Estimated by a model fitted to DFT

When the Bi_Si-O_i pair in zinc-blende SiGe (an ordered alloy) is calculated with estimated HSE06 (remark: shallow levels aren't counted), the transition level above valence band (+1/-1) is 1.03 eV.
We ran ML-estimated HSE06 on the Zn_Al-V_Al pair in θ-Al2O3 (remark: shallow levels aren't counted) and found that its -1/-2 charge-state transition energy above the VBM is 1.61 eV.
When substitutional W on the Zr site in the first coordination shell of the Fe_Zr substitutional defect in monoclinic ZrO2 is calculated with ML-predicted HSE06 (remark: shallow levels aren't counted), the energy of the 0/-1 transition above the valence band top is 3.38 eV.
When a nearest-neighbor pair of a K_i interstitial and a P atom occupying a C site in diamond is calculated with ML-predicted HSE06 (remark: shallow levels aren't counted), the 0/-1 ionization level above the VBM is 4.98 eV.